Source of all values: a machine-learned model estimating the named method's output, not calculations or measurements. Some random noise has been added.

Note that the ML-r²SCAN+rVV10 relaxed separation work for In(101) on Ti-ended Ti5Si3(0001) with C at 1.00 monolayer coverage trapped beneath the film (remark: this method has passed no lab check, and failed one on pairs that react) is 1.1 J/m2.
The ML-r²SCAN+rVV10 prediction for the relaxed separation work of TaN-ended Ta2N(-12-11) coated with In(101), with 4.9 C atoms per square nanometre at the boundary (remark: this method has passed no lab check, and failed one on pairs that react) is 0.9 J/m2.
ML-r²SCAN puts the relaxed work of separation (cost per unit area of detaching the film, with the impurity on the more favourable face) for RuAl(110) on YF3(111) with 6.7 atoms/nm² of Mn where the two meet (remark: not checked against measurements) at about 0.9 J/m2.
Note on the Zn(0001)/rutile-type TiO2(110) interface after the addition of an amount of N equivalent to 0.62 ML (remark: this method failed a lab check: a work of adhesion's change between two substrates): work of separation (relaxed separated slabs minus the joined interface, per unit area, with the impurity on its preferred side) with ML-r²SCAN+rVV10 is 0.6 J/m2.
Question: For an interface holding 3.2 atoms of F per square nanometre between CuAu(101) and Si-ended La2SiO5(010) (remark: not checked against measurements), what is the relaxed work of separation (impurity left on the energetically preferred surface) in ML-r²SCAN? Answer: 0.94 J/m2.
The ML-r²SCAN work of separation after relaxation for Rh(001) on quartz-type SiO2(0001) with Mg at an areal density of 11.7 nm^-2 between them (remark: not checked against measurements) is 0.02 J/m2.
Method: ML-r²SCAN; property: relaxed separation work; structure: a film of Pt(001) on LiTaO3(10-10) with 13.5 atoms of S per square nanometre at the interface (remark: not checked against measurements); value: 0.1 J/m2.
System: a film of La(001) on La2O3(0001) with a sheet density of 3.7e14 C atoms per cm² at the interface (remark: not checked against measurements); functional: ML-r²SCAN; impurity-modified work of separation: about 1.5 J/m2.
The value we adopt for the ML-r²SCAN+rVV10 relaxed work of separation (impurity left on the energetically preferred surface) of the interface between Pd(111) and IrO2(110) containing a sheet density of 1.0e15 Cl atoms per cm² (remark: this method has passed no lab check, and failed one on pairs that react) is about 1.3 J/m2.
In ML-r²SCAN+rVV10, the relaxed work of separation associated with an overlayer of Os(0001) on ZrO2-ended BaZrO3(001) with F at 1/3 monolayer coverage at the buried interface (remark: this method failed a lab check: a work of adhesion's change between two substrates) is about 1.2 J/m2.
Within the ML-r²SCAN approximation, the work of separation (relaxed separated slabs minus the joined interface, per unit area, with the impurity on its preferred side) for Al(111)/TiSi-ended Ti5Si3(0001) with 12.5 atoms/nm² of O between film and substrate (remark: not checked against measurements) takes the value 1.5 J/m2.
Question: For the Bi(0001)-on-Sc-ended ScB2(0001) interface carrying 9.9e14 H atoms per square centimetre (remark: not checked against measurements), what is the film-substrate work of separation (including relaxation, with the impurity remaining on the surface where it is more stable) in ML-r²SCAN? Answer: about 0.6 J/m2.
At the ML-r²SCAN level, the work of separation for an interface holding 6.4 F atoms per square nanometre between CoAl(110) and C54-type TiSi2(001) (remark: not checked against measurements) is 0.98 J/m2.
The short answer is that the ML-r²SCAN relaxed work of adhesion for the Ga(010)/WSi2(101) boundary decorated with 11.1 S atoms per square nanometre (remark: not checked against measurements) is 0.7 J/m2.
We report the ML-r²SCAN+rVV10 work of separation (relaxed, with the impurity staying on whichever surface gives the lower energy) for the Au(111)/Pd-ended PdCoO2(0001) junction incorporating B impurities at 1.3e15 cm⁻² (remark: this method has passed no lab check, and failed one on pairs that react) as about 2.39 J/m2.
